Surrogate-model predictions

ML-estimated r2SCAN+rVV10 predicts that C2/m CuAl(10-1)/Im-3m Ta(111) has a work of separation of 4.3 J/m².
ML-estimated r2SCAN+rVV10 gives Pna2₁ ZnGeN₂(010)/F-43m ZnSe(110) a work of separation of 0.9 J/m².
ML-estimated r2SCAN+rVV10 gives In(101) on LiYF4(112) (scheelite structure) (remark: this method failed a lab check: a work of adhesion's change between two substrates) a work of separation of 0.3 J/m².
ML-estimated r2SCAN+rVV10 predicts that P6₃/mmc Zr(10-11)/Fm-3m TiN(100) has a work of separation of 3.5 J/m².
ML-estimated r2SCAN+rVV10 gives Pnma NiSi(111)/R-3m Ti₅Al₂C₃(0001) a work of separation of 4.4 J/m².
ML-estimated r2SCAN+rVV10 predicts that P6₃/mmc CrSb(0001)/P4₁2₁2 SiO₂(001) (remark: this method failed a lab check: work of separation) has a work of separation of 2.2 J/m².
ML-estimated r2SCAN+rVV10 gives Im-3m W(110)/Pm-3m TbZn(110) a work of separation of 3.6 J/m².
ML-estimated r2SCAN+rVV10 gives P6₃mc AlN(11-20)/P-3m1 HfSe₂(0001) a work of separation of 0.4 J/m².